Estimates for ideal, clean interfaces

Formula & Theory & Remark & Result \\
\hline
P6_3/mmc Nb2AlC(10-10)/P4_2/nmc hafnium oxide (101) & ML-r2SCAN+rVV10 & this method failed a lab check: work of separation & interface separation energy 1.27 J m⁻² \\
tungsten(110) deposited on thorium dioxide (110) (fluorite structure) & ML-r2SCAN+rVV10 & this method failed a lab check: a work of adhesion's change between two substrates & work of interfacial separation per unit area 1.51 J m⁻² \\
I4_1/a barium tungstate (101)/I4/mmm bismuth oxytelluride (112) & ML-r2SCAN+rVV10 & - & interface separation energy 0.63 J m⁻² \\
AgMg(110) on SrF2(111) (fluorite structure) & ML-r2SCAN+rVV10 & this method failed a lab check: a work of adhesion's change between two substrates & work of interfacial separation per unit area 0.43 J m⁻² \\
I4_1/amd zirconium silicate (110)/Pmn2_1 Te2SO7(010) & ML-r2SCAN+rVV10 & - & interface separation energy 0.28 J m⁻² \\
I4/m barium calcium tungstate (110)/I-42d silver gallium sulfide (101) & ML-r2SCAN+rVV10 & - & interface separation energy 1.08 J m⁻² \\
Fm-3m Pb(111) on R-3m KSmS2(10-14) & ML-r2SCAN+rVV10 & this method failed a lab check: work of separation & interface separation energy 0.47 J m⁻² \\
F-43m silver iodide (110)/C2/m gallium oxide (100) & ML-r2SCAN+rVV10 & - & interface separation energy 0.21 J m⁻² \\
Pm-3n Mo3Ga(100)/Fm-3m thallium hexachloroplatinate (100) & ML-r2SCAN+rVV10 & this method failed a lab check: work of separation & interface separation energy 1.83 J m⁻² \\
P-4m2 Si3Ge(110) [diamond structure (100)] on I4mm BaSrTi2O6(110) [perovskite (100)] & ML-r2SCAN+rVV10 & - & interface separation energy 1.86 J m⁻² \\
Fm-3m thorium monoselenide (100)/P4/nmm barium hydride chloride (101) & ML-r2SCAN+rVV10 & this method failed a lab check: work of separation & interface separation energy 0.99 J m⁻² \\
P6_3/mmc magnesium(0001)/Pnma copper antimony disulfide (001) & ML-r2SCAN+rVV10 & this method failed a lab check: work of separation & interface separation energy 1.12 J m⁻² \\
Fd-3m LuRh2(111)/P6_3/mmc tungsten diboride (0001) & ML-r2SCAN+rVV10 & - & interface separation energy 5.62 J m⁻² \\
P4/mbm Mo3B2(100)/F-43m NiMnSb(110) & ML-r2SCAN+rVV10 & - & interface separation energy 3.66 J m⁻² \\
Pm-3m TbHg(100)/F-43m gallium arsenide (100) & ML-r2SCAN+rVV10 & this method failed a lab check: work of separation & interface separation energy 2.92 J m⁻² \\
P-3m1 CaZn2As2(0001)/P4_2/nmc hafnium oxide (101) & ML-r2SCAN+rVV10 & - & interface separation energy 0.79 J m⁻² \\
Pm-3m ScRh3(100)/P4_2/nmc hafnium oxide (001) & ML-r2SCAN+rVV10 & this method failed a lab check: work of separation & interface separation energy 2.13 J m⁻² \\
Im-3m tungsten(110)/I4_1/amd yttrium disilicide (103) & ML-r2SCAN+rVV10 & - & interface separation energy 3.63 J m⁻² \\
P2_1/m tantalum triselenide (10-1)/P6_3/mmc chromium antimonide (0001) & ML-r2SCAN+rVV10 & - & interface separation energy 1.16 J m⁻² \\
Pm-3m HfRu(100)/P3_121 selenium(10-10) & ML-r2SCAN+rVV10 & this method failed a lab check: work of separation & interface separation energy 4.53 J m⁻² \\
Pm-3m HoTl(111)/P4_2/mnm titanium dioxide (101) & ML-r2SCAN+rVV10 & this method failed a lab check: work of separation & interface separation energy 2.77 J m⁻² \\
I4/mmm Y2BiO2(001)/Pm-3m potassium zinc fluoride (100) & ML-r2SCAN+rVV10 & this method failed a lab check: work of separation & interface separation energy 1.63 J m⁻² \\
Pm-3m MgAu(111) on P63/mcm Sc5Si3(0001) & ML-r2SCAN+rVV10 & - & interface separation energy 2.8 J m⁻² \\
Pa-3 copper disulfide (110)/F-43m ThNiSn(110) & ML-r2SCAN+rVV10 & this method failed a lab check: work of separation & interface separation energy 2.92 J m⁻² \\
Cmc21 Bi2SiO5(100) on Pmc21 AlInN2(010) [wurtzite (10-10)] & ML-r2SCAN+rVV10 & - & interface separation energy 1.71 J m⁻² \\
tantalum(110) deposited on yttrium orthovanadate (110) (zircon structure) & ML-r2SCAN+rVV10 & this method failed a lab check: a work of adhesion's change between two substrates & work of interfacial separation per unit area 2.09 J m⁻² \\
Pmmn TaNi3(001)/R-3c titanium(III) oxide (0001) & ML-r2SCAN+rVV10 & - & interface separation energy 2.65 J m⁻² \\
iridium(001) deposited on B-ended ditungsten boride (001) (CuAl2 structure) & ML-r2SCAN+rVV10 & this method has passed no lab check, and failed one on pairs that react & work of interfacial separation per unit area 5.27 J m⁻² \\
Fd-3m LaRh2(100) on Fd-3m Si(100) & ML-r2SCAN+rVV10 & this method failed a lab check: work of separation & interface separation energy 3.91 J m⁻² \\
Fm-3m copper(100)/I4_1md tantalum arsenide (103) & ML-r2SCAN+rVV10 & - & interface separation energy 2.42 J m⁻² \\
R3m MoS2(0001) on Pnma ThS2(001) & ML-r2SCAN+rVV10 & - & interface separation energy 0.4 J m⁻² \\
I4/mmm SrGa4(112)/Pm-3m Pd3Sn(100) & ML-r2SCAN+rVV10 & - & interface separation energy 3.15 J m⁻² \\